Sb(N$_{3}$)Cl$_{4}$ (P2$_{1}$/c) | ML-r2SCAN and r2SCAN+rVV10 | high-frequency dielectric constant 2.9
Y6In2Bi2Se15 (Fddd) | ML-r2SCAN and r2SCAN+rVV10 | high-frequency dielectric constant 8
MgAlGaSe$_{4}$ (P2$_{1}$/c) | ML-HSE06 hybrid DFT | high-frequency dielectric constant 5.2
FrCuPd2BrF8 (C2/m) | ML-r2SCAN meta-GGA | high-frequency dielectric constant 4.8
Rb$_{2}$TiF$_{6}$ (rubidium hexafluorotitanate) (P6$_{3}$mc) | ML-r2SCAN meta-GGA | high-frequency dielectric constant 2.2
KMnCrF$_{6}$ (P$\bar{3}$1c) | ML-PBEsol+U | high-frequency dielectric constant 2.2
churchite-type YPO$_{4}$·2H$_{2}$O | ML-r2SCAN meta-GGA | high-frequency dielectric constant 2.7
GdLuSb$_{2}$O$_{8}$ (R$\bar{3}$m) | ML-r2SCAN meta-GGA | ion-clamped dielectric constant (r²SCAN) 4.0
K4SiS4 (Cc) | ML-HSEsol | high-frequency dielectric constant 3.1
RhMgAlS$_{4}$ (P4/nnc) | ML-HSE06, on the structure from r2SCAN | ion-clamped dielectric constant from the HSE06 hybrid functional 6.2
BiSCl (Pnma) | ML-r2SCAN and r2SCAN+rVV10 | high-frequency dielectric constant 7.1
SbAs3S6 (P21/m) | ML-r2SCAN and r2SCAN+rVV10 | high-frequency dielectric constant 12
Sr$_{5}$Th$_{2}$CoN$_{7}$ (P$\bar{1}$) | ML-r2SCAN meta-GGA | ion-clamped dielectric constant (r²SCAN) 7.5
Al$_{2}$GeS (I$\bar{4}$2d) | ML-HSE06 hybrid DFT | high-frequency dielectric constant 9
CuNb$_{2}$O$_{6}$ (copper niobate) (P2$_{1}$/c) | ML-PBEsol+U | high-frequency dielectric constant 6.3
Cs2Cr2O7 (C2/c) | ML-r2SCAN meta-GGA | ion-clamped dielectric constant (r²SCAN) 2.8
LiDySiO4 (P1) | ML-r2SCAN meta-GGA | ion-clamped dielectric constant (r²SCAN) 3.1
Ba$_{2}$HfO$_{4}$ (P2$_{1}$/c) | ML-r2SCAN meta-GGA | ion-clamped dielectric constant (r²SCAN) 3.7
LiSbTe2S6 (P21) | ML-r2SCAN and r2SCAN+rVV10 | high-frequency dielectric constant 9
Ba$_{6}$Sr$_{6}$As$_{7}$PSe$_{4}$ (Cm) | ML-HSE06 hybrid DFT | high-frequency dielectric constant 6.5
TiTaVO$_{6}$ (P4$_{2}$nm) | ML-HSE06, on the structure from r2SCAN | high-frequency dielectric constant 5.5
PbV2O6 (C2/c) | ML-HSE06 hybrid DFT | high-frequency dielectric constant 4.3
Y7Si2Bi7S3O21 (P21/m) | ML-r2SCAN meta-GGA | ion-clamped dielectric constant (r²SCAN) 5.9
Hf$_{8}$CuAgS$_{16}$ (Pm) | ML-r2SCAN meta-GGA | ion-clamped dielectric constant (r²SCAN) 8
MnOS (P213) | ML-HSE06 hybrid DFT | high-frequency dielectric constant 7.0
Nb$_{7}$H$_{11}$Au$_{7}$C$_{30}$N$_{3}$ (R$\bar{3}$m) | ML-HSE06, on the structure from r2SCAN | ion-clamped dielectric constant from the HSE06 hybrid functional 7.1
SrCa$_{8}$As$_{6}$ (P1) | ML-r2SCAN meta-GGA | high-frequency dielectric constant 7.4
Ba$_{3}$Sr$_{5}$BeNb$_{4}$O$_{20}$ (P$\bar{3}$m1) | ML-HSE06 hybrid DFT | high-frequency dielectric constant 4.2
LaPaO$_{4}$ (I4$_{1}$/amd) | ML-r2SCAN meta-GGA | ion-clamped dielectric constant (r²SCAN) 5.1
KPbCr$_{2}$F$_{9}$ (Pnma) | ML-HSE06 hybrid DFT | high-frequency dielectric constant 2.5
Ag4CdSi2Se7 (Cc) | ML-HSE06 hybrid DFT | high-frequency dielectric constant 6.5
Y$_{3}$ScO$_{6}$ (R$\bar{3}$) | ML-HSE06 hybrid DFT | high-frequency dielectric constant 3.6